Estimates, from a fitted model

ML-estimated formation enthalpy per atom [eV/atom]:
Eu3MnCl8: -2.48
SrRuF6: -2.81
Al4N: -0.37
Ni23Ir6: -0.01
MgCd5Cl12: -1.48
HoN2: -1.14
Rb2MoCl6: -1.69
Fe3P5O17: -2.26
Zr5Ga3: -0.59
Li3Sm2: -0.01
Pm-3 Mg11Al2: -0.02
TlICl2: -0.68
YNbSe4: -1.32
NaNdH2SiO5: -2.62
TbCu2O4 (C2/c, #15): -1.94
RbSi2: -0.12
Cs6I4Ni2SeBr4: -1.39
YbGe3: -0.45
ZnP2H24O18: -1.32
V2NiS6: -0.78
Ge2Rh: -0.41
Ag2Cu5: 0.03
Nb0.4I0.6O2: -1.47
YSn: -0.87
Zn6Ni2GeC3: -0.08
Li2PdI4: -0.92
La3Co2: -0.12
SrBr2(H2O)2: -1.55
TeSbCl: -0.45
V2Ga: -0.21
CeHO: -2.44
Ti2Cd3H8Cl2O10: -1.63